ML estimates for materials that may not exist (not first-principles results):

Formula	Functional	Remark	Valence offset (film less substrate) [eV]
La2Zr2O7(110) [Fd-3m]/Cu2SnS3(010) [Cc] heterostructure	ML-r²SCAN+rVV10 with HSE06 band edges	-	-2.32
LiF(100) [Fm-3m]/Zn2SnO4(010) [Imma] [spinel (110)] heterostructure	ML-r²SCAN+rVV10 with HSE06 band edges	-	-3.27
Si(111) [Fd-3m]/Ge4As2Te7(0001) [R-3m] heterostructure	ML-r²SCAN+rVV10 with HSE06 band edges	-	-0.50
CdTe(110) [F-43m]/CaSnF6(01-12) [R-3] heterostructure	ML-r²SCAN+rVV10 with HSE06 band edges	-	5.77
P4/nmm BiOI(001) on Fd-3m ZnCr2O4(100)	ML-r²SCAN+rVV10 with HSE06 band edges	-	0.35
Ag2ZnSnS4(001) [I-42m]/TeO3(01-12) [R-3c] heterostructure	ML-r²SCAN+rVV10 with HSE06 band edges	-	2.44
Na2HgO2(001) [I4/mmm]/BAs(110) [F-43m] heterostructure	ML-r²SCAN+rVV10 with HSE06 band edges	-	0.00
NaCl(100) [Fm-3m]/CsBr(110) [Pm-3m] heterostructure	ML-r²SCAN+rVV10 with HSE06 band edges	-	-1.13
AlP(110) [F-43m]/LaScO3(001) [Pnma] heterostructure	ML-r²SCAN+rVV10 with HSE06 band edges	-	2.40
P42/mnm TiO2(100) on Pnma SrIn2O4(001), fit 3	ML-r²SCAN+rVV10 with HSE06 band edges	-	0.28
Fm-3m Li2Se(110) on Fm-3m Na2S(111), fit 2	ML-r²SCAN+rVV10 with HSE06 band edges	-	0.23
Ba3P4(010) [Fdd2]/NdPdBi(110) [F-43m] heterostructure, coincidence cell 2	ML-r²SCAN+rVV10 with HSE06 band edges	4f levels left out	-0.94
MgWO4(010) [P2/c]/InGaZnO4(11-20) [R3m] heterostructure	ML-r²SCAN+rVV10 with HSE06 band edges	-	-0.93
CaF2(111) [Fm-3m]/Mg2Ge(111) [Fm-3m] heterostructure	ML-r²SCAN+rVV10 with HSE06 band edges	-	-7.18
MgNb2O6(100) [Pbcn]/Cu2SiSe3(010) [Cc] heterostructure	ML-r²SCAN+rVV10 with HSE06 band edges	-	-3.05
R3c BiFeO3(11-20) on I41/a BaWO4(001)	ML-r²SCAN+rVV10 with HSE06 band edges	-	1.59